These calculated values have been blurred a little, so none is exact

With approximate HSE06, we obtain for a pair made of a calcium-for-zirconium substitution and a calcium-for-zirconium substitution (Ca$_\text{Zr}$–Ca$_\text{Zr}$) in monoclinic ZrO$_2$ (remark: the host may rearrange around Ca_Zr–Ca_Zr(+1); a lower state of Ca_Zr–Ca_Zr(+1) may be missing; the host may rearrange around Ca_Zr(0)) a pair binding energy (energy released on pairing) for (Ca$_\text{Zr}$–Ca$_\text{Zr}$)[+] from Ca$_\text{Zr}$[0] + Ca$_\text{Zr}$[0] + h⁺ of 0.82 eV.
With approximate HSE06, we obtain for a pair made of a boron-for-silicon substitution and a boron-for-carbon substitution (B$_\text{Si}$–B$_\text{C}$) in β-SiC a pair binding energy (energy released on pairing) for (B$_\text{C}$–B$_\text{Si}$)[2−] from B$_\text{C}$[−] + B$_\text{Si}$[−] of -0.52 eV.
Calculations on a pair made of a tin-for-hafnium substitution and a magnesium-for-hafnium substitution (Sn$_\text{Hf}$–Mg$_\text{Hf}$) in monoclinic HfO$_2$ with approximate HSE06 yield a pair binding energy (energy released on pairing) for (Mg$_\text{Hf}$–Sn$_\text{Hf}$)[0] from Mg$_\text{Hf}$[0] + Sn$_\text{Hf}$[0] of 0.85 eV.
Calculations on a pair made of a gallium-for-aluminum substitution and a gallium-for-aluminum substitution (Ga$_\text{Al}$–Ga$_\text{Al}$) in θ-Al$_2$O$_3$ with approximate HSE06 yield a pair binding energy (energy released on pairing) for neutral pair from neutral constituents of 0.02 eV.
Calculations on B on Mg's site next to B on Mg's site in MgO in Fm-3m with approximate HSE06 yield a pair binding energy (energy released on pairing) for neutral pair from neutral constituents of 4.62 eV.